Estimated by a model fitted to DFT

Within surrogate HSE06 hybrid DFT, C-vacancy-assisted migration of C-site vanadium in 4H-SiC (charge state -1) is found to have a migration barrier of 4.46 eV.